Surrogate-model predictions

| formula | case | method | remark | result |
|---|---|---|---|---|
| wurtzite GaN | one Cl atom in an interstitial position directly beside a single C atom replacing Ga | ML-HSE06 | shallow levels aren't counted | transition level above valence band (+1/0) 2.18 eV |
| α-Al2O3 | first-neighbour pair formed by the Fe_Al substitutional defect and I at a site normally held by O | surrogate HSE06 | shallow levels aren't counted | ε(+2/+1) − E_V 1.11 eV |